Surrogate-model predictions

Calculations on one Ba atom in place of a host Hf atom as a nearest neighbour of Cr at an interstitial site in monoclinic HfO2 in P21/c with ML-estimated HSE06 (remark: shallow levels aren't counted) yield a thermodynamic charge transition level (+2/+1) from the valence band of 1.57 eV.

With surrogate HSE06, we obtain for a single I atom replacing O next to Li substituting for Al in corundum (Al2O3) (remark: shallow levels aren't counted) a transition level above valence band (+4/+3) of 0.67 eV.

With estimated HSE06, we obtain for Bi on the C site next to a F interstitial in 4H-SiC (remark: shallow levels aren't counted) an energy of the +2/+1 transition above the valence band top of 0.42 eV.